Rough figures, taken from calculations and perturbed at random

## wurtzite gallium(III) nitride, As-Ca pair (As_N–Ca_Ga)
approximate HSE results
remark: As_N–Ca_Ga can rearrange into a lower defect
(+/0) level relative to the valence band maximum: 0.65 eV

## monoclinic zirconium oxide (P2₁/c), La-Nb pair (La_Zr–Nb_Zr)
approximate HSE results
(−/2−) level relative to the valence band maximum: 5 eV

## 4H-silicon carbide, Al-Al pair (Al_Si–Al_Si)
approximate HSE results
(0/−) level relative to the valence band maximum: -0.67 eV

## sapphire (aluminium oxide), Hf-Zn pair (Hf_Al–Zn_Al)
approximate HSE results
(2+/+) level relative to the valence band maximum: 0.19 eV

## o-hafnium dioxide (Pca2₁), C-on-O substitution (C_O)
approximate HSE results
(−/2−) level relative to the valence band maximum: 3.32 eV

## zircon-type hafnium orthosilicate, N-vacancy pair (N_O–V_O)
approximate HSE results
remark: the host may rearrange around N_O–v_O(+7); N_O–v_O(+7) may not be converged; the host may rearrange around N_O–v_O(+6); N_O–v_O(+6) may not be converged
(7+/6+) level relative to the valence band maximum: -0.45 eV

## tetragonal germanium oxide, As-N pair (As_Ge–N_O)
approximate HSE results
remark: As_Ge–N_O(+4) has rearranged away from the named sites; As_Ge–N_O(+4) may not be converged
(4+/+) level relative to the valence band maximum: -0.06 eV

## rhombohedral lanthanum aluminum oxide, Ca-vacancy pair (Ca_La–V_O)
approximate HSE results
(+/0) level relative to the valence band maximum: 3.76 eV

## diamond cubic silicon, B-Pt pair (B_Si–Pt_Si)
approximate HSE results
(0/−) level relative to the valence band maximum: 0.51 eV

## β-Ga2O3 (C2/m), C on O's site next to a vacancy of O
approximate HSE results
(2+/0) level relative to the valence band maximum: 2.84 eV

## zinc-blende gallium(III) arsenide, Ga-on-As antisite defect (Ga_As)
approximate HSE results
(0/−) level relative to the valence band maximum: 0.66 eV

## disilicon dinitride oxide (Si₂N₂O) (Cmc2₁), O-on-N antisite defect (O_N)
approximate HSE results
(+/−) level relative to the valence band maximum: 4.43 eV

## 2H-molybdenum(IV) sulfide (P6₃/mmc), Mo monovacancy (V_Mo)
approximate HSE results
remark: v_Mo(-3) may not be converged
(2−/3−) level relative to the valence band maximum: 1.35 eV

## zircon (ZrSiO₄), vacancy-H pair (V_Zr–Hᵢ)
approximate HSE results
remark: the host may rearrange around v_Zr–H_i(+1)
(+/−) level relative to the valence band maximum: 1.66 eV

## bixbyite indium sesquioxide (Ia3̄), Sn-W pair (Sn_In–W_In)
approximate HSE results
(4+/3+) level relative to the valence band maximum: 2.64 eV

## MgO (Fm-3m), F on O's site next to N on O's site
approximate HSE results
remark: F_O–N_O(+4) may not be converged
(4+/2+) level relative to the valence band maximum: 0.5 eV

## c-boron nitride, O-vacancy pair (O_N–V_N)
approximate HSE results
remark: O_N–v_N(-2) can rearrange into a lower defect; O_N–v_N(-2) has rearranged away from the named sites; O_N–v_N can rearrange into a lower defect; at or just beyond a band edge in HSE06
(0/2−) level relative to the valence band maximum: 5.78 eV

## cubic calcium fluoride, Y-vacancy pair (Y_Ca–V_Ca)
approximate HSE results
(0/−) level relative to the valence band maximum: 1.37 eV

## low quartz (silicon dioxide), Ga-Cu pair (Ga_Si–Cuᵢ)
approximate HSE results
remark: the host may rearrange around Ga_Si–Cu_i(-2)
(0/2−) level relative to the valence band maximum: 6.81 eV

## zinc-blende cadmium telluride (F4̄3m), Ag-vacancy pair (Ag_Cd–V_Cd)
approximate HSE results
remark: Ag_Cd–v_Cd can rearrange into a lower defect
(0/−) level relative to the valence band maximum: 0.34 eV

## tetragonal strontium titanium oxide (I4/mcm), Al-vacancy pair (Al_Ti–V_O)
approximate HSE results
remark: sensitive to the host's soft mode; the perfect host can distort, which the reference lacks
(2+/+) level relative to the valence band maximum: 0.57 eV

## IGZO (InGaZnO₄) (P2/m), Sn-vacancy pair (Sn_In–V_Ga), alloy in an ordered configuration
approximate HSE results
remark: Sn_In–v_Ga(+3) can rearrange into a lower defect; the host may rearrange around Sn_In–v_Ga(+3); Sn_In–v_Ga(+2) can rearrange into a lower defect; the host may rearrange around Sn_In–v_Ga(+2)
(3+/2+) level relative to the valence band maximum: 0.77 eV

## C (Fd-3m), Ge on C's site next to S on C's site
approximate HSE results
(2+/+) level relative to the valence band maximum: 2.36 eV

## hexagonal La2O3 (P-3m1), vacancy of O next to a vacancy of O
approximate HSE results
(2−/3−) level relative to the valence band maximum: 5.08 eV

## beta-silicon nitride, vacancy-O pair (V_Si–Oᵢ)
approximate HSE results
remark: the host may rearrange around v_Si–O_i(-5); v_Si–O_i(-5) may not be converged; the host may rearrange around v_Si–O_i(-6); v_Si–O_i(-6) may not be converged; v_Si–O_i can rearrange into a lower defect
(5−/6−) level relative to the valence band maximum: 4.88 eV